Estimates for ideal, clean interfaces

{"formula": "P-3m1 Ag2F(01-11) on I-42d ZnSnSb2(110)", "xc": "ML-predicted r2SCAN+rVV10", "remark": "this method failed a lab check: work of separation", "work of separation [J/m^2]": 1.18}
{"formula": "cubic ThN (100) on a cubic InAs (110) substrate", "xc": "ML-predicted r2SCAN+rVV10", "remark": "this method failed a lab check: work of separation", "work of separation [J/m^2]": 1.52}
{"formula": "P63/mmc Ti(10-10) on Fm-3m VN(100)", "xc": "ML-predicted r2SCAN+rVV10", "work of separation [J/m^2]": 4.57}
{"formula": "cubic Pd3Sn (110) on an α-Ti3AlC2 (0001) substrate", "xc": "ML-predicted r2SCAN+rVV10", "work of separation [J/m^2]": 4.34}
{"formula": "hexagonal V2AlC (0001) on a cubic FeNi3 (110) substrate", "xc": "ML-predicted r2SCAN+rVV10", "work of separation [J/m^2]": 5.54}
{"formula": "Au (001) in contact with LiNbO3 (11−20)", "xc": "ML-predicted r2SCAN+rVV10", "remark": "this method failed a lab check: a work of adhesion's change between two substrates", "work of separation [J/m^2]": 0.67}
{"formula": "Al (001) in contact with Li2O (111)", "xc": "ML-predicted r2SCAN+rVV10", "remark": "this method failed a lab check: a work of adhesion's change between two substrates", "work of separation [J/m^2]": 0.45}
{"formula": "tetragonal Hf2Ge (101) on a tetragonal Ni3P (110) substrate", "xc": "ML-predicted r2SCAN+rVV10", "work of separation [J/m^2]": 3.29}
{"formula": "cubic TiN (100) on a tetragonal KGa3 (112) substrate", "xc": "ML-predicted r2SCAN+rVV10", "remark": "this method failed a lab check: work of separation", "work of separation [J/m^2]": 0.96}
{"formula": "orthorhombic LaRh (001) on a cubic LaB6 (111) substrate", "xc": "ML-predicted r2SCAN+rVV10", "work of separation [J/m^2]": 1.84}
{"formula": "cubic MgSe (100) on an orthorhombic InSbS3 (001) substrate", "xc": "ML-predicted r2SCAN+rVV10", "work of separation [J/m^2]": 0.35}
{"formula": "tetragonal TaP (001) on an orthorhombic RuB2 (100) substrate", "xc": "ML-predicted r2SCAN+rVV10", "work of separation [J/m^2]": 4.63}